Machine-learning estimates, not calculations

Q: What does surrogate r²SCAN+rVV10 give for P6/mmm YbSi₂(112̄0) on Cmcm YSi(001)?
A: The work of separation is 1.53 J/m2.

Task: estimate the surrogate r²SCAN+rVV10 result for a Ca(001)/RuB₂(210) stack (remark: this method has passed no lab check, and failed one on pairs that react).
Answer: work of separation 2.48 J/m2

Task: estimate the surrogate r²SCAN+rVV10 result for an Ag(001)/PbWO₄(001) stack (remark: this method failed a lab check: a work of adhesion's change between two substrates).
Answer: work of separation 0.63 J/m2

Task: estimate the surrogate r²SCAN+rVV10 result for Pbca HfO₂(001) on P4̄2₁m AgYTe₂(001).
Answer: work of separation 0.84 J/m2

Task: estimate the surrogate r²SCAN+rVV10 result for P-3m1 PtTe2(0001) on P21/m V2O5(001) (remark: this method failed a lab check: work of separation).
Answer: work of separation 0.39 J/m2

Q: What does surrogate r²SCAN+rVV10 give for Pnma LaInO3(100) on Fd-3m Ge(100)?
A: The work of separation is 1.23 J/m2.

Q: What does surrogate r²SCAN+rVV10 give for Pbam Ti₉Se₂(010) on Im3̄m V(100)?
A: The work of separation is 3.34 J/m2.

Q: What does surrogate r²SCAN+rVV10 give for Fm3̄m Pt(100) on P4/mbm Hf₃Ge₂(111)?
A: The work of separation is 5.73 J/m2.

Q: What does surrogate r²SCAN+rVV10 give for Pm3̄n Mo₃Si(110) on P3̄m1 MgBr₂(0001) (remark: this method failed a lab check: work of separation)?
A: The work of separation is 0.58 J/m2.

Task: estimate the surrogate r²SCAN+rVV10 result for Ru(0001) on MgB-ended MgB2(10−14) (aluminium diboride structure) (remark: this method has passed no lab check, and failed one on pairs that react).
Answer: work of separation 3.57 J/m2

Task: estimate the surrogate r²SCAN+rVV10 result for P6̄2m Pd₂Si(0001) on P6₂22 TaGe₂(0001).
Answer: work of separation 2.9 J/m2

Task: estimate the surrogate r²SCAN+rVV10 result for Pnnm PtGe₂(110) on Im3̄m Ta(110).
Answer: work of separation 3.6 J/m2